{"formula": "ZrNi5Ge", "sg": "P4/mmm", "xc": "ML-DFT-r2SCAN", "reflectance (650 nm) [%]": 64.2}
{"formula": "Ti2CuSi", "sg": "P21/m", "xc": "ML-DFT-r2SCAN", "log moment slope with log volume": 2.22}
{"formula": "Y3SbSe", "sg": "Pnma", "xc": "ML-r2SCAN+rVV10", "resistivity times mean free path along best axis [×10⁻¹⁶ Ω m²]": 29.9}
{"formula": "InCrSbO6", "sg": "P42nm", "case": "temp. 300 K", "xc": "ML-r2SCAN+U", "lattice thermal conductivity in 100 nm grains [W/(m K)]": 7.6}
{"formula": "Ca6MoSe5S5", "sg": "P21/c", "case": "at 300 K", "xc": "ML-r2SCAN+rVV10", "lattice thermal conductivity in 100 nm grains [W/(m K)]": 1.37}
{"formula": "Ba2Ag2SeOF2", "sg": "P4mm", "xc": "ML-DFT-r2SCAN", "size of hydrostatic d [pC/N]": 0.53}
{"formula": "Sc2IrSi3", "sg": "R-3m", "xc": "ML-DFT-r2SCAN", "interband ε2 (1.25 eV)": 23.9}
{"formula": "YN(100)/GdTaO4(010) interface", "xc": "ML-r2SCAN+rVV10 with HSE06 band edges", "remark": "4f levels left out", "conduction offset (film less substrate) [eV]": -0.80}
{"formula": "Ag6SnBi", "sg": "Pmm2", "xc": "ML-DFT-r2SCAN", "elastic constant (C44) [GPa]": 23.1}
{"formula": "Ca4TiCo3O10", "sg": "P21/c", "xc": "ML-DFT-r2SCAN", "Curie Weiss temperature [K]": -164}
{"formula": "Cd3BeO4", "sg": "I-42m", "xc": "ML-DFT-r2SCAN", "largest longitudinal d [pC/N]": 12.5}
{"formula": "K2U3O8(SeO3)2", "sg": "P4/m", "xc": "ML-DFT-r2SCAN", "highest polar longitudinal frequency [cm-1]": 946}